{"formula": "cubic ZrN(100)/trigonal SiTe2(10-10)", "xc": "ML-r2SCAN+rVV10", "remark": "this method failed a lab check", "work of separation [J/m²]": 1.69}
{"formula": "orthorhombic TiGe2(010)/fcc Pt(100), coincidence cell 2", "xc": "ML-r2SCAN+rVV10", "remark": "this method failed a lab check", "work of separation [J/m²]": 4.34}
{"formula": "γ′-Cu3Al(100)/zircon-type NbBO4(110)", "xc": "ML-r2SCAN+rVV10", "remark": "this method failed a lab check", "work of separation [J/m²]": 1.18}
{"formula": "monoclinic SrGeO3(10-1)/orthorhombic CaSO4(100)", "xc": "ML-r2SCAN+rVV10", "remark": "this method failed a lab check", "work of separation [J/m²]": 0.69}
{"formula": "rhombohedral BaSnF6(10-10)/tetragonal SmSF(001)", "xc": "ML-r2SCAN+rVV10", "remark": "this method failed a lab check", "work of separation [J/m²]": 0.62}
{"formula": "cubic BAs(100)/orthorhombic BaTiO3(100), coincidence cell 2", "xc": "ML-r2SCAN+rVV10", "remark": "this method failed a lab check", "work of separation [J/m²]": 1.82}
{"formula": "tetragonal MoO2(100)/cubic BaSe(100)", "xc": "ML-r2SCAN+rVV10", "remark": "this method failed a lab check", "work of separation [J/m²]": 0.54}
{"formula": "hexagonal Co(10-10)/L12 HfIr3(100)", "xc": "ML-r2SCAN+rVV10", "remark": "this method failed a lab check", "work of separation [J/m²]": 5.05}